Rough figures, taken from calculations and perturbed at random

## rhombohedral LaAlO3 (R-3c), magnesium at an aluminum site next to a V_La vacancy
approximate HSE06 results
remark: the host may rearrange around Mg_Al–v_La(+1); a lower state of Mg_Al–v_La(+1) may be missing; the host may rearrange around Mg_Al–v_La(0)
transition level above valence band (+1/0): 0.24 eV

## monoclinic HfO2 (P21/c), O atom at an interstitial site
approximate HSE06 results
+2/+1 level, VBM-referenced: 0.79 eV